{"formula": "melt-quenched amorphous Te0.5La0.43Ti0.07O1.78", "xc": "ML-r2SCAN with HSE06's shift", "remark": "a learned potential made the glass; this method failed a lab check", "index of refraction (n) for 633 nm light": 2.06}
{"formula": "melt-quenched amorphous Ta0.56Zn0.44O1.84", "xc": "ML-r2SCAN with HSE06's shift", "remark": "a learned potential made the glass; this method failed a lab check", "index of refraction (n) for 633 nm light": 2.06}
{"formula": "melt-quenched amorphous silicon aluminum zirconium oxynitride (Si0.86Al0.07Zr0.07O1.003N0.641)", "xc": "ML-r2SCAN with HSE06's shift", "remark": "a learned potential made the glass; this method failed a lab check", "index of refraction (n) for 633 nm light": 1.77}
{"formula": "melt-quenched amorphous Ti0.56Al0.23Ta0.21O1.99", "xc": "ML-r2SCAN with HSE06's shift", "remark": "a learned potential made the glass; this method failed a lab check", "index of refraction (n) for 633 nm light": 2.19}
{"formula": "melt-quenched amorphous Te0.42W0.33Pb0.25O2.08", "xc": "ML-r2SCAN with HSE06's shift", "remark": "a learned potential made the glass; this method failed a lab check", "index of refraction (n) for 633 nm light": 2.12}
{"formula": "non-crystalline BaO–TiO2–SnO2 (53 mol% BaO, 34 mol% TiO2, 13 mol% SnO2)", "xc": "ML-r2SCAN with HSE06's shift", "remark": "a learned potential made the glass; this method failed a lab check", "index of refraction (n) for 633 nm light": 1.92}
{"formula": "amorphous Hf67Sn19Al14 oxide", "xc": "ML-r2SCAN with HSE06's shift", "remark": "a learned potential made the glass; this method failed a lab check", "index of refraction (n) for 633 nm light": 2.03}
{"formula": "melt-quenched amorphous Hf0.52Ca0.24Ti0.14Al0.1O1.71", "xc": "ML-r2SCAN with HSE06's shift", "remark": "a learned potential made the glass; this method failed a lab check", "index of refraction (n) for 633 nm light": 2.00}